Surrogate-model predictions

{"formula": "CaAg(010)/Os(0001) junction", "xc": "surrogate r2SCAN+rVV10", "W_sep [J m⁻²]": 2.6}
{"formula": "Pm-3m Sr3SnO(100) on Pm-3m HoTl(110)", "xc": "surrogate r2SCAN+rVV10", "W_sep [J m⁻²]": 1.41}